Calculated results with some random noise added

compound, symmetry, system, theory, remark, result
monoclinic ZrO2, P21/c, Ge on Zr's site next to Sc on Zr's site, approximate hybrid DFT (HSE06), -, pairing energy for neutral defects (positive means attraction) 0.5 eV
ZB GaAs, -, B-H pair (B_Ga–Hᵢ), approximate hybrid DFT (HSE06), -, pairing energy for B_Ga⁰ + Hᵢ¹⁺ + e⁻ -> (B_Ga–Hᵢ)⁰ (positive means attraction) 0.91 eV
h-BN, P63/mmc, Be on B's site next to C on N's site, approximate hybrid DFT (HSE06), -, "pairing energy for p-type limit, EF = Ev (positive means attraction) 0.55 eV"
monoclinic HfO2, P21/c, Lu on Hf's site next to Lu on Hf's site, approximate hybrid DFT (HSE06), the host may rearrange around Lu_Hf–Lu_Hf(+1); a lower state of Lu_Hf–Lu_Hf(+1) may be missing, pairing energy for Lu_Hf⁰ + Lu_Hf¹⁺ -> (Lu_Hf–Lu_Hf)¹⁺ (positive means attraction) 1.49 eV
2H-MoS₂, -, Se-H pair (Se_S–Hᵢ), approximate hybrid DFT (HSE06), -, pairing energy for Se_S⁰ + Hᵢ⁰ -> (Se_S–Hᵢ)⁰ (positive means attraction) 0.01 eV
zincblende Si₀.₅Ge₀.₅, -, "P-F pair (P_Si–Fᵢ), ordered mixed crystal", approximate hybrid DFT (HSE06), P_Si(+1) can rearrange into a lower defect; F_i can rearrange into a lower defect, pairing energy for neutral defects (positive means attraction) 1.87 eV
cubic InP, "F4̄3m, no. 216", P-Se pair (PIn–SeP), approximate hybrid DFT (HSE06), -, pairing energy for neutral defects (positive means attraction) 0.94 eV
wurtzite ZnO, P63mc, Al on Zn's site next to a vacancy of O, approximate hybrid DFT (HSE06), -, "pairing energy for p-type limit, EF = Ev (positive means attraction) -0.91 eV"
4H-SiC, -, F-Ge pair (FC–GeSi), approximate hybrid DFT (HSE06), -, "pairing energy for p-type limit, EF = Ev (positive means attraction) 0.08 eV"
wurtzite AlN, "P6₃mc, no. 186", Ge-vacancy pair (GeAl–VAl), approximate hybrid DFT (HSE06), v_Al can rearrange into a lower defect, pairing energy for Ge_Al¹⁺ + V_Al⁰ -> (Ge_Al–V_Al)¹⁺ (positive means attraction) 0.2 eV
alpha-Al2O3, R-3c, C on Al's site next to a vacancy of Al, approximate hybrid DFT (HSE06), the host may rearrange around v_Al(+1); v_Al can rearrange into a lower defect, pairing energy for C_Al¹⁺ + V_Al¹⁺ -> (C_Al–V_Al)²⁺ (positive means attraction) 1.14 eV
beta-Ga2O3, C2/m, Cl on O's site next to N on O's site, approximate hybrid DFT (HSE06), -, pairing energy for Cl_O¹⁺ + N_O¹⁺ -> (Cl_O–N_O)²⁺ (positive means attraction) 0.22 eV